Estimated by a model fitted to DFT

- LaPb3(111) [Pm-3m] on a LiGa(111) [Fd-3m] substrate: surrogate r2SCAN+rVV10 interfacial work of separation 0.89 J m⁻²
- P4/mmm Ba2Nb5O9(001) on P21/c As2Se3(010): surrogate r2SCAN+rVV10 (remark: this method failed a lab check: work of separation) interfacial work of separation 0.9 J m⁻²